Properties predicted by machine learning for real and hypothetical materials:

Calculations on vacancy-mediated Ge self-diffusion in manganese palladium germanide (MnPd₆Ge) in P4/mmm (path: the easiest) with ML-r2SCAN on a learned potential's paths yield a migration barrier Em of 1.67 eV.

Calculations on interstitial C (Cᵢ) diffusion in CaY₃Ni₅Ge₄C in I4mm (path: the easiest) with ML-r2SCAN on a learned potential's paths yield a migration barrier Em of 0.94 eV.

With ML-r2SCAN on a learned potential's paths, we obtain for vacancy-mediated Ni self-diffusion in strontium magnesium nickel germanide (Sr₆MgNi₂Ge) in P3 (path: the easiest) a migration barrier Em of 1.19 eV.

With ML-r2SCAN+rVV10 on a learned potential's paths, we obtain for interstitial Al (Alᵢ) diffusion in ordered AlSb₀.₅As₀.₅ in P4̄m2 (path: the easiest) a migration barrier Em of 0.61 eV.

Calculations on vacancy-mediated Cs self-diffusion in CsSmP₂S₆ in P2₁ (ion charge: 1, path: the easiest) with ML-HSE06 on a learned potential's paths yield a migration barrier Em of 0.63 eV.

With ML-r2SCAN on a learned potential's paths, we obtain for O migration by the vacancy mechanism in YP3O9 in C2221 (charge: -2, path: the easiest) a migration barrier Em of 0.73 eV.

Calculations on vacancy-mediated Sc self-diffusion in yttrium scandium gallium oxide (Y₂ScGaO₆) in Pnma (ion charge: 3, path: the easiest) with ML-HSE06 on a learned potential's paths yield a migration barrier Em of 2.64 eV.

Calculations on vacancy-mediated Dy self-diffusion in dysprosium zinc germanide (Dy₄Zn₅Ge₆) in Cmc2₁ (path: the easiest) with ML-r2SCAN on a learned potential's paths yield a migration barrier Em of 2.11 eV.